# Predictions of a model fitted to DFT for possibly hypothetical materials

[ML-r²SCAN with HSE06 band edges] monoclinic YGeO3 (C2/m), vacancy on the Ge sublattice (V(Ge)), under the most favorable growth conditions for the defect (remark: further charges may be stable): energy of defect formation with the Fermi level at the gap centre = 3.64 eV
[ML-r²SCAN+rVV10] tetragonal Ga2AgSbSe2 (I-4m2): isotopically pure average lattice thermal conductivity at 300 K (r2SCAN, BTE) = 1.91 W/(m·K)
[an ML model of a dielectric-dependent hybrid + SOC] BaxSr1−xHfO3 (x = 0.5)/PbHfO3 heterojunction, pseudomorphic on CaSnO3(001) (remark: this method failed a lab check): conduction band offset E_c(PbHfO3) − E_c(Ba0.5Sr0.5HfO3) = -1.54 eV
[ML-r²SCAN+rVV10] monoclinic Bi5In2Co3 (C2/m): estimated E_g = 0.00 eV
[ML-r²SCAN+rVV10 with HSE06 band edges] Fm-3m Pt (111)/R3m MoS2 (0001) Schottky contact (remark: this method failed a lab check): φ_Bn = 0.77 eV
[ML-HSE06 + SOC] InxGa1−xAs (x = 0.875)/InAs1−xPx (x = 0.875) heterojunction, pseudomorphic on InP(110) (remark: this method failed a lab check): conduction band offset E_c(InAs0.125P0.875) − E_c(In0.875Ga0.125As) = 0.34 eV
[ML-r²SCAN] triclinic BaSbO3(011) slab (P-1): ionization energy = 4.47 eV
[ML-r²SCAN+rVV10] monoclinic RbO8 (C2/m): rigidity modulus = 8.9 GPa
[ML-r²SCAN] Mn3Fe2Co10Ge5 (Amm2), (010) surface: surface energy = 1.83 J m⁻²
[ML-RPBE] tetragonal ZnCeP2(105) slab (I4/mmm): RPBE ΔE_ads(*C) = 3.13 eV
[ML-r²SCAN+rVV10 with HSE06 band edges] Ni (111)/Zr-ended orthorhombic perovskite-structured CaZrO3 (010) interface: φ_Bn = 2.45 eV
[ML-r²SCAN with HSE06 band edges] rhombohedral GaCuO2 (R-3m), Cl replacing O (Cl(O)), under the most favorable growth conditions for the defect (remark: further charges may be stable): energy of defect formation with the Fermi level at the gap centre = 3.45 eV
[ML-r²SCAN] ZrIr2/GaN (0001) Schottky junction: interfacial energy per unit area (γ_int) = 1.16 J m⁻²
[ML-r²SCAN+rVV10] amorphous Si54Ba30B16 oxide (remark: a learned potential made the glass): formation energy = -3.04 eV/atom
[ML-r²SCAN] orthorhombic Ru2MgHf2Sr4O14 (C2221): bulk elastic modulus = 163 GPa
[ML-r²SCAN] orthorhombic MoCr2InO6 (Amm2): formation energy = -2.05 eV/atom
[ML-r²SCAN] tetragonal TaRhS4 (I41md), for T = 300 K: κ_L (isotopically pure) = 11.6 W/(m·K)
[ML-r²SCAN+rVV10] Ga (010)/rock salt-structured SrO (001) interface (remark: this method failed a lab check): work of separation = 0.77 J m⁻²
[ML-r²SCAN with hybrid band edges] HfxSi1−xO2 (x = 0.7) on top of GaSb (remark: a learned potential made the glass; this method failed a lab check): conduction band offset E_c(Hf0.7Si0.3O2) − E_c(GaSb) = 2.70 eV
[ML-r²SCAN] tetragonal GaCu3Te4 (I-42m): formation energy = -0.22 eV/atom
[ML-r²SCAN] monoclinic PtLa4AsS2 (P2/m): estimated E_g = 0.00 eV
[ML-DD-RSH-CAM] kesterite SnZnCuAgSe4, Ir replacing Sn (Ir(Sn)) (remark: further charges may be stable): (0/1-) acceptor level above the valence band = 0.89 eV
[ML-r²SCAN+rVV10] rhombohedral ErKO2(10-11) slab (R-3m), from the bulk band edges (remark: 4f levels left out): ionization energy = 3.71 eV
[ML-r²SCAN] orthorhombic Hf3Sc2(010) slab (Cmme): work function φ = 3.25 eV
[ML-r²SCAN] cubic RuMnHf2 (Fm-3m): bulk elastic modulus = 155 GPa
[ML-r²SCAN] monoclinic CdNaTePO6 (Cm) (remark: without LO-TO splitting): highest Γ-point phonon frequency = 1081 cm-1
[ML-r²SCAN+rVV10] CsRbOsO4 (I-4), at 300 K: κ_L (isotopically pure) = 0.62 W/(m·K)
[ML-r²SCAN+rVV10 with HSE06 band edges] Fm-3m Ag(110) on F-43m AlSb(110) (remark: this method failed a lab check): φ_Bn = 1.06 eV
[ML-r²SCAN+rVV10] triclinic N3H10PSe2S (P-1): effective mass of a hole (m*_h) = 4.1 m0
[ML-r²SCAN with HSE06 band edges] tetragonal Er2Ra3O5I2 (I4/mmm), Ra antisite on the I site (Ra(I)) (remark: further charges may be stable; 4f levels left out): (1+/0) donor level above the valence band = 3.31 eV
[ML-r²SCAN] tetragonal Ga2Rh2Ra (I4/mmm): formation energy = -0.66 eV/atom
[ML-r²SCAN] rhombohedral ordered Cs0.2Rb0.8I(01-18) slab (R-3m): ionization energy = 5.60 eV